Machine-learning estimates, not calculations

Cmcm MgTi2O5(110) on Pmc21 AlGaN2(100) [wurtzite (11-20)] by ML-estimated r²SCAN+rVV10 => separation work 2.2 J/m^2
interface between thallium(0001) and olivine-structured beryllium aluminate (100) by ML-estimated r²SCAN+rVV10 (remark: this method failed a lab check: a work of adhesion's change between two substrates) => ideal work of separation (W_sep) 0.89 J/m^2
P63/mmc Re(10-10) on Fm-3m PrH2(110) by ML-estimated r²SCAN+rVV10 => separation work 2.73 J/m^2
lithium telluride (111) grown on Cu2HgSiSe4(010) by ML-estimated r²SCAN+rVV10 => separation work 0.35 J/m^2
palladium(100) grown on LuRh2(100) by ML-estimated r²SCAN+rVV10 => separation work 4.16 J/m^2
scandium antimonide (100) grown on CaZnF4(001) by ML-estimated r²SCAN+rVV10 (remark: this method failed a lab check: work of separation) => separation work 0.67 J/m^2
nickel monoboride (111) grown on lithium(110) by ML-estimated r²SCAN+rVV10 => separation work 2.26 J/m^2
TiGa3(112) grown on Hf5Te4(110) by ML-estimated r²SCAN+rVV10 => separation work 1.49 J/m^2
yttrium orthoaluminate (100) grown on gadolinium niobate (010) by ML-estimated r²SCAN+rVV10 => separation work 1.31 J/m^2
P42/mnm TaO2(110) on F-43m GaP(111)B by ML-estimated r²SCAN+rVV10 (remark: this method failed a lab check: work of separation) => separation work 0.75 J/m^2
P63/mcm Zr5Ge3(0001) on I4/mmm Gd2BiO2(101) by ML-estimated r²SCAN+rVV10 => separation work 2.31 J/m^2
pentatungsten trisilicide (100) grown on hafnium(10-10) by ML-estimated r²SCAN+rVV10 => separation work 4.12 J/m^2
Fm-3m Cu(111) on F-43m BN(100) by ML-estimated r²SCAN+rVV10 (remark: this method failed a lab check: work of separation) => separation work 2.05 J/m^2
MgAg(100) grown on zinc germanium nitride (010) by ML-estimated r²SCAN+rVV10 (remark: this method failed a lab check: work of separation) => separation work 2.06 J/m^2
titanium trialuminide (001) grown on CsAgO(110) by ML-estimated r²SCAN+rVV10 (remark: this method failed a lab check: work of separation) => separation work 1.16 J/m^2
P42/mnm TaO2(100) on I-42d ZnCN2(110) by ML-estimated r²SCAN+rVV10 (remark: this method failed a lab check: work of separation) => separation work 0.96 J/m^2